1. rhombohedral GaPSZn [R3m, No. 160], point defect Ag(Zn): an ML model of the study of a defect (r2SCAN, against HSE06's band edges, with one trapped carrier's self-interaction removed) (remark: further charges may be stable) defect's formation energy in mid-gap, under the growth that favours it 0.13 eV
2. monoclinic O8Pd3Sn [P21/c, No. 14]: ML-DFT-HSE06 formation energy -0.62 eV per atom
3. Fe-doped Pd at 600 K: ML-DFT-r2SCAN free energy of segregation to grain boundaries -0.08 eV
4. monoclinic Al2As4Ca3 [C2/c, No. 15], point defect Ho(Ca): ML-r2SCAN with HSE06 band edges (remark: further charges may be stable; 4f levels left out) transition level above valence band (+1/0) 1.58 eV
5. hexagonal NbN(10-11)/cubic CoCr2O4(110) stack, coincidence cell 2: ML-r2SCAN+rVV10 (remark: this method failed a lab check) work of separation 3.37 J/m²
6. rhombohedral antimony (Sb) [R-3m, No. 166], dilute solid solution of tin: ML-r2SCAN+rVV10 heat of solution from its element 0.05 eV
7. orthorhombic Au5InSb3V [Pmma, No. 51]: ML-r2SCAN+rVV10 estimated band gap 0.00 eV
8. cubic Mg2Si(111) on an orthorhombic P(010) substrate: ML-r2SCAN+rVV10 with HSE06 band edges valence offset (film less substrate) 0.07 eV
9. orthorhombic MgNaSb [Pnma, No. 62]: ML-DFT-HSE06 estimated band gap 1.40 eV
10. amorphous Si62Al23P15 oxide: ML-r2SCAN with HSE06's shift (remark: a learned potential made the glass; this method failed a lab check) estimated Tauc gap 7.18 eV
11. Sr3Fe2O5I2 [I4/mmm], (101) surface, from the bulk band edges: ML-r2SCAN+U ionization energy 5.01 eV
12. tetragonal Ag3NaSe8Si2Zn2 [P-4, No. 81]: ML-DFT-r2SCAN estimated band gap 1.59 eV